ML estimates for real and hypothetical materials (not calculations):

[ML-r2SCAN+rVV10] CrB(010) (Cmcm)/CuGaS2(110) (I-42d) stack, lattice match 2 (remark: this method failed a lab check): work of interfacial separation = 2.45 J/m²
[ML-r²SCAN] Dy6H8O3Cl4 in P3m1, Cl and Dy on each other's sites, charge: 0: close anti-site pair energy = 6.34 eV